These calculated values have been blurred a little, so none is exact

approximate HSE run on cubic BAs in F-43m, C on As's site next to a vacancy of As (remark: C_As–v_As(0) can rearrange into a lower defect; C_As–v_As(-1) can rearrange into a lower defect) finished: transition level above valence band (0/-1) = 1.38 eV